Estimates for ideal, clean interfaces

* orthorhombic LaRh(001) covered by hexagonal Ta3AlC2(0001): estimated r2SCAN+rVV10 work of separation W_sep 3.3 J/m2
* tetragonal TiAl3(112) covered by L12 Ni3Si(100): estimated r2SCAN+rVV10 work of separation W_sep 4.7 J/m2
* rhombohedral Y6WO12(01-12) covered by orthorhombic CaTi2O4(010): estimated r2SCAN+rVV10 (remark: this method failed a lab check: work of separation) work of separation W_sep 1.9 J/m2
* Pm-3m TbMg(110) on P42/mnm IrO2(101): estimated r2SCAN+rVV10 work of separation W_sep 5.3 J/m2